# A fitted model's guesses for real and hypothetical materials (not first-principles results)

Q: What does ML-DFT (r2SCAN) give for La2Ir4ZnGe3 (P-4m2)?
A: The enthalpy of formation is -0.80 eV per atom.

Task: estimate the ML-HSE06+D3 result for CaPTeS2 (C2/m).
Answer: enthalpy of formation -0.98 eV per atom